Estimates for ideal, clean interfaces

1. TaNi3(100)/Sr2Sn(001) stack: estimated r2SCAN+rVV10 (remark: this method failed a lab check: work of separation) ideal work of separation (W_sep) 2.02 J m-2
2. NbSi2(10-10)/PaIr3(110) stack: estimated r2SCAN+rVV10 ideal work of separation (W_sep) 4.94 J m-2
3. Fm-3m HoN(100) on P-43m Cu3VSe4(100): estimated r2SCAN+rVV10 ideal work of separation (W_sep) 1.09 J m-2
4. Pt(111)/CoSi2(111) (fluorite structure) interface: estimated r2SCAN+rVV10 (remark: this method has passed no lab check, and failed one on pairs that react) separation work 4.4 J m-2